Machine-learning estimates, not calculations

Formula  Theory  Remark  Work of separation [J/m²]
orthorhombic Pt₂Ge₃(100)/tetragonal molybdenum disilicide (110) junction  ML-r2SCAN+rVV10  -  2.97
α-W(110)/hexagonal calcium monophosphide (101̄0) junction  ML-r2SCAN+rVV10  this method failed a lab check: work of separation  2.85
rhombohedral SrSn₂As₂(0001)/tetragonal germanium dioxide (100) junction  ML-r2SCAN+rVV10  this method failed a lab check: work of separation  0.3
hexagonal nickel arsenide (101̄0)/tetragonal Sr₄As₂O(001) junction  ML-r2SCAN+rVV10  this method failed a lab check: work of separation  1.27
trigonal CaMg₂Sb₂(0001)/tetragonal lanthanum copper oxyselenide (102) junction  ML-r2SCAN+rVV10  -  0.86
Pnma Ir3Si4(100) on Fm-3m Ir(111)  ML-r2SCAN+rVV10  -  4.18
P6/mmm NbAu2(10-10) on Pm-3m Fe4N(100)  ML-r2SCAN+rVV10  -  5.1
tetragonal CdZnTe₂(100) [zincblende (110)]/orthorhombic lanthanum chromite (100) junction  ML-r2SCAN+rVV10  -  0.82
P63/mmc Ti3Al(10-10) on Im-3m Fe(111)  ML-r2SCAN+rVV10  -  4.54
trigonal tantalum hemicarbide (101̄0)/hexagonal titanium diboride (0001) junction  ML-r2SCAN+rVV10  -  6.29
tetragonal iron palladium (001)/titanium disilicide (010) (Cmcm) junction  ML-r2SCAN+rVV10  -  4.7
rhombohedral chromium(III) chloride (0001)/zinc-blende zinc telluride (110) junction  ML-r2SCAN+rVV10  -  0.18